# Values estimated by a neural network for real and hypothetical materials

ML-r2SCAN run on Ti solute in Ir at 650 K finished: free energy of segregation to grain boundaries = -0.21 eV
ML-r2SCAN run on V solute in Ti at 400 K finished: free energy of segregation to grain boundaries = -0.23 eV
ML-r2SCAN run on C solute in W at 650 K finished: free energy of segregation to grain boundaries = -2.83 eV
ML-r2SCAN run on Li solute in Co at 400 K finished: free energy of segregation to grain boundaries = -0.28 eV
ML-r2SCAN run on Li in Ir at 700 K finished: free energy of segregation to grain boundaries = -0.36 eV
ML-r2SCAN run on La solute in Ti at 500 K finished: free energy of segregation to grain boundaries = -0.45 eV
ML-r2SCAN run on Fe solute in Cu at 600 K finished: free energy of segregation to grain boundaries = -0.15 eV
ML-r2SCAN run on N in Cu at 700 K finished: free energy of segregation to grain boundaries = -0.59 eV
ML-r2SCAN run on O solute in Ag at 550 K finished: free energy of segregation to grain boundaries = -0.37 eV
ML-r2SCAN run on Mn in Pt at 550 K finished: free energy of segregation to grain boundaries = 0.09 eV
ML-r2SCAN run on Te solute in Ta at 700 K finished: free energy of segregation to grain boundaries = -0.94 eV
ML-r2SCAN run on Pb solute in Pd at 800 K finished: free energy of segregation to grain boundaries = -0.32 eV
ML-r2SCAN run on Hg in Ta at 800 K finished: free energy of segregation to grain boundaries = -0.48 eV
ML-r2SCAN run on Ba dissolved in Co (hcp) at 400 K finished: free energy of segregation to grain boundaries = -2.07 eV
ML-r2SCAN run on Ta in Ti at 600 K finished: free energy of segregation to grain boundaries = -0.21 eV
ML-r2SCAN run on Rh in Ti at 400 K finished: free energy of segregation to grain boundaries = -0.51 eV
ML-r2SCAN run on O solute in Pt at 650 K finished: free energy of segregation to grain boundaries = -0.50 eV
ML-r2SCAN run on Mg dissolved in Co (hcp) at 600 K finished: free energy of segregation to grain boundaries = -0.46 eV
ML-r2SCAN run on Mg solute in Ti at 800 K finished: free energy of segregation to grain boundaries = -0.17 eV
ML-r2SCAN run on Tc solute in Ru at 900 K finished: free energy of segregation to grain boundaries = -0.10 eV
ML-r2SCAN run on Si dissolved in Co (hcp) at 800 K finished: free energy of segregation to grain boundaries = -0.25 eV
ML-r2SCAN run on Cr solute in Ir at 500 K finished: free energy of segregation to grain boundaries = -0.12 eV
ML-r2SCAN run on Cr solute in Cu at 650 K finished: free energy of segregation to grain boundaries = -0.30 eV
ML-r2SCAN run on Pd solute in W at 900 K finished: free energy of segregation to grain boundaries = -1.46 eV
ML-r2SCAN run on Pb in Ti at 500 K finished: free energy of segregation to grain boundaries = -0.35 eV
ML-r2SCAN run on Se solute in Ir at 600 K finished: free energy of segregation to grain boundaries = -1.40 eV
ML-r2SCAN run on Be solute in Cu at 900 K finished: free energy of segregation to grain boundaries = -0.39 eV
ML-r2SCAN run on Bi solute in Mo at 600 K finished: free energy of segregation to grain boundaries = -1.64 eV
ML-r2SCAN run on Br solute in Ag at 600 K finished: free energy of segregation to grain boundaries = -0.53 eV
ML-r2SCAN run on Br solute in Cu at 700 K finished: free energy of segregation to grain boundaries = -1.12 eV
ML-r2SCAN run on Ir in Ni at 850 K finished: free energy of segregation to grain boundaries = -0.20 eV